Machine-learning estimates, not calculations

We ran ML-estimated HSE06 on a pair made of a Sc-on-C substitution and the C vacancy in 4H-silicon carbide and found that its binding energy (positive if they attract) (between neutral defects) is 2.79 eV.